ordered Mg0.8Hg0.2Se (I-4m2, tetragonal) by ML-r²SCAN and r²SCAN+rVV10 → ε_0 − ε_∞ 3.76
LiBiGe3Te5 (Cm, monoclinic) by ML-r²SCAN+rVV10 shifted to the HSE06 gap → index of refraction along c at a wavelength of 589 nm 6.08
Ga2Se5 (C2/m) by ML-r²SCAN+rVV10 → cohesive energy of the solid 3.22 eV per atom
Au3SnN3 (R-3, rhombohedral) by ML-r²SCAN+rVV10 → r.m.s. Fermi speed 3.91 ×10⁵ m/s
Ag3Co3(PO4)4 (P1) by ML-r²SCAN+U → net spin moment 0.001 μB/atom
Cs2TiI6 (Fm-3m) by ML-r²SCAN + SOC → spin-splitting coefficient α_VB 0.0000 eV Å
AcFeSb2 (P4/nmm) by ML-r²SCAN → lowest volume plasmon energy E_p 14.4 eV
BaCoAu2 (R-3m, rhombohedral) by ML-r²SCAN → reflectance at a wavelength of 633 nm 53.0 %
ordered Hf0.5Zr0.5TiP (I4mm, tetragonal) by ML-r²SCAN → absorption cross section per unit volume of a small sphere in water from 400 to 700 nm 15.2 μm²/μm³
Zr3RuC (P4/mmm, tetragonal) by ML-r²SCAN → absorptive part of the interband relative permittivity at 2 eV 19.1
La6WO12 (P1, triclinic), for T = 300 K by ML-r²SCAN → median velocity of the phonons responsible for heat conduction 2.64 km/s
Si2Te3 (C2/c) by ML-r²SCAN + SOC → conduction-band spin-splitting constant α 0.0000 eV Å
AgMn2F5 (C2/m) by ML-r²SCAN → predicted direct band gap 2.11 eV
Y2Rh3Si (R-3m, rhombohedral) by ML-r²SCAN → θ_D 343 K
Ni4As (Pm-3m, cubic) by ML-r²SCAN → magnitude of the spin polarization at the Fermi level 44.4 %
Rh4Sn3P (Pm) by ML-r²SCAN → reflectance at a wavelength of 450 nm 47.7 %